Neural-network predictions for possibly hypothetical materials (not first-principles results):

formula  symmetry  system  functional  remark  (+1/0) charge transition level above the VBM [eV]
BaZnAsF  P4/nmm  point defect Al(Ba)  ML-r2SCAN with HSE06 band edges  further charges may be stable  1.0
TlLiSe  Pnma  point defect Fe(Li)  ML-HSE06  further charges may be stable  1.3
Cd3BeS4  P-43m  point defect Cd(S)  ML-r2SCAN with HSE06 band edges  further charges may be stable  2.1
Ra2CoTaO6  Fm-3m  point defect Va(O)  ML-DD-RSH-CAM  further charges may be stable  3.8
Nb2O5  C2/c  Mo on Nb's site  ML-HSE06  further charges may be stable  3.0
CAs2O5  P1  point defect O(i)  ML-r2SCAN with HSE06 band edges  further charges may be stable  1.0
SiTeSe  Cc  point defect Te(Si)  ML-r2SCAN+rVV10 with HSE06 band edges  further charges may be stable  0.6
stannic selenide  P-3m1  point defect Al(Sn)  ML-r2SCAN+rVV10 with HSE06 band edges  further charges may be stable  0.3
Ba2ZnSb2  Ibam  point defect Dy(Ba)  ML-r2SCAN with HSE06 band edges  further charges may be stable; 4f levels left out  0.8
Ba2MgGa2P4  C2/m  point defect Te(Ga)  ML-HSE06  further charges may be stable  0.8
IrPS  P213  point defect F(S)  ML-r2SCAN with HSE06 band edges  further charges may be stable  2.0
NdPS4  I41/acd  point defect Zr(Nd)  ML-r2SCAN with HSE06 band edges  further charges may be stable; 4f levels left out  2.4
divanadium pentoxide  C2/m  point defect F(O)  ML-HSE06  further charges may be stable  2.3
CaMgCu2Ag2Ge2Te8  I-42m  point defect Ge(Cu)  ML-HSE06  further charges may be stable  0.8
kesterite AZTS  -  point defect Zn(Ag)  ML-r2SCAN with HSE06 band edges  further charges may be stable  1.6
Sb3NS3  P63/m  point defect Va(S)  ML-HSE06  further charges may be stable  0.7
TiSbAs7O22  C2  point defect Sb(i)  ML-r2SCAN with HSE06 band edges  further charges may be stable  3.8
Sr3P6O6N8  P-3  point defect Si(N)  ML-r2SCAN with HSE06 band edges  further charges may be stable  2.5
CsSbH2Cl8  P-1  point defect Ba(Cs)  ML-HSE06  further charges may be stable  2.6
Sr2CaO3  P-3m1  point defect Ba(Ca)  ML-r2SCAN with HSE06 band edges  further charges may be stable  0.6
MgBe2S3  Imm2  Al on Mg's site  ML-r2SCAN with HSE06 band edges  further charges may be stable  3.8
CuPO4  I-4  point defect Si(P)  ML-HSE06  further charges may be stable  0.3
Sr3Ca(O2)4  P4/mmm  point defect Va(O)  ML-r2SCAN with HSE06 band edges  further charges may be stable  0.8
La3CuGeSe7  P63  point defect Cu(La)  ML-HSE06  further charges may be stable  0.0